Cl5 Ge1 Sb1 (P1, triclinic)
functional: ML-r2SCAN shifted to the HSE06 gap
onset of direct absorption at 1 per μm: 4.17 eV